A fitted model's guesses for real and hypothetical materials (not calculations)

1. SnCdRb2Te4 [No. 82]: ML-r2SCAN meta-GGA electronic permittivity by r2SCAN 6.0
2. Sr2Ru3O8 [C2/m], (110) surface, from the bulk band edges: ML-HSE06 hybrid DFT ionization energy 4.8 eV
3. Mg3In3GaS7Cl4 [Pnma]: ML-r2SCAN meta-GGA shear modulus 18 GPa
4. Tl(0001)/ZnTiO3(10−14): ML-r2SCAN+rVV10 with HSE06 band edges electron barrier 0.9 eV
5. Mn2La3Sb3O14 [No. 166]: ML-r2SCAN+U predicted band gap 1.5 eV
6. HfTa3C2Co2 [No. 166]: ML-DFT (PBEsol) formation energy -0.5 eV per atom
7. amorphous Hf0.66Y0.27Al0.07O1.354N0.318: ML-r2SCAN+rVV10 (remark: a learned potential made the glass) formation energy -3.3 eV/atom
8. HgCs2GeTeSe3 [No. 1]: ML-r2SCAN meta-GGA electronic permittivity by r2SCAN 5.0
9. AlSb(110) contacted by Tl: ML-r2SCAN meta-GGA interface energy 0.6 J/m²
10. hexagonal MoTe2(0001) on top of monoclinic Ga2O3(100): ML-r2SCAN+rVV10 (remark: this method failed a lab check) work of separation 0.4 J/m²
11. Sb2S3 [Pnma], (201) surface, from the bulk band edges: ML-r2SCAN+rVV10 ionization energy 5.7 eV
12. a-SiO2/a-HfO2 heterostructure with a ternary oxide interlayer of 50 cation% V and 50 cation% Dy: ML-r2SCAN meta-GGA (remark: a learned potential made the glass; this method failed a lab check; the HfO2 is largely crystalline) threshold shift -0.22 V
13. (110)-oriented Ga2IrMg surface [No. 14]: ML-r2SCAN meta-GGA surface energy 1.2 J/m²
14. amorphous 38.9Al2O3–61.1TiO2 (mol%): ML-r2SCAN+rVV10 (remark: a learned potential made the glass) density 3.6 g/cm³
15. (130)-oriented Hf2MnCdO7 surface [No. 63], from the bulk band edges: ML-r2SCAN meta-GGA ionization energy 6.4 eV
16. Al4C2TeS [I-4], S vacancy: ML-r2SCAN with HSE06 band edges (remark: further charges may be stable) transition level above valence band (+1/0) 1.4 eV